Rough figures, taken from calculations and perturbed at random

Q: What does approximate HSE06 give for a complex of Sr on the Hf site and a H_i interstitial in m-HfO2 (remark: the host may rearrange around Sr_Hf–H_i(+2); a lower state of Sr_Hf–H_i(+2) may be missing; the host may rearrange around Sr_Hf–H_i(+1))?
A: The transition level for +2/+1 relative to the VBM is 0.16 eV.

Q: What does approximate HSE06 give for C on O's site next to Ga on Zr's site in monoclinic ZrO2?
A: The pair binding energy (C_O(-2) + Ga_Zr(-1) → C_O–Ga_Zr(-3)) is -0.43 eV.

Q: What does approximate HSE06 give for the La_Al-O_i pair in α-Al2O3?
A: The reaction energy gain for La_Al(0) + O_i(0) → La_Al–O_i(0) is 1.1 eV.

Q: What does approximate HSE06 give for a V_Hf vacancy next to an oxygen vacancy in Hf0.5Zr0.5O2 in hafnia's polar orthorhombic form, with Hf and Zr in alternate (001) planes (remark: v_Hf can rearrange into a lower defect)?
A: The stabilization energy of the pair in v_Hf(-4) + v_O(+1) → v_Hf–v_O(-3) is 1.79 eV.

Q: What does approximate HSE06 give for substitutional C on the Si site in the first coordination shell of F at a site normally held by C in 4H-SiC?
A: The binding energy (Fermi level at the valence band's top) is 2.08 eV.

Q: What does approximate HSE06 give for the B_Ga-Mn_Ga complex in wurtzite GaN?
A: The pair binding energy (B_Ga(0) + Mn_Ga(0) → B_Ga–Mn_Ga(0)) is 0 eV.

Q: What does approximate HSE06 give for Li substituting for Ga next to an extra, interstitial H atom in β-Ga2O3?
A: The binding energy of the pair in charge state +1 is 0.54 eV.